Estimated by a model fitted to DFT

At the ML-estimated HSE06 level, Ca on Al's site next to interstitial Cl in α-Al2O3 shows a binding energy in the neutral charge state of 3.28 eV.
At the surrogate DFT-HSE06 level, O-site F complexed with interstitial vanadium in HfO2 (Pca21) shows an Eb ((F_O-vanadium_i)^{-3} from F_O^{-1} + vanadium_i^{-2}, positive means attraction) of 0.85 eV.
At the ML-estimated HSE06 level, the 1NN complex of the Nb_Si substitutional defect with an extra O atom between lattice sites in diamond cubic Si shows a pair binding energy at total charge +1 of 0.4 eV.
According to surrogate HSE06, a single C atom replacing O and F at an interstitial site on neighbouring sites in Hf0.5Zr0.5O2 in hafnia's polar orthorhombic form, with Hf and Zr in alternate (001) planes has an association energy for C_O(+1) + F_i(-1) → C_O–F_i(0) of 1.46 eV.
According to ML-HSE06, Cd on Ga's site next to interstitial Ga in β-Ga2O3 (C2/m) has a pair binding energy for a Fermi level at mid-gap of 1.81 eV.
According to ML-HSE06, the Hf_Ga-Mg_Ga complex in zinc-blende GaAs has an association energy for Hf_Ga(+1) + Mg_Ga(-1) → Hf_Ga–Mg_Ga(0) of 0.31 eV.
According to ML-predicted HSE06, Sn on Ga's site next to Ti on In's site in InGaZnO4 (P2/m) (an ordered alloy) has an association energy for Sn_Ga(+1) + Ti_In(+1) → Sn_Ga–Ti_In(+2) of -0.23 eV.
At the estimated HSE06 level, phosphorus substituting for gallium next to substitutional sulfur on the nitrogen sublattice in wurtzite GaN shows an equilibrium binding energy at the valence band's top of -1.3 eV.